Machine-learning estimates, not calculations

ML-estimated HSE06 hybrid DFT gives Y on Hf's site next to interstitial Na in monoclinic HfO2 (P21/c) a pairing energy for Y_Hf[-] + Na_i[0] -> (Y_Hf–Na_i)[-] (positive means attraction) of 0.18 eV.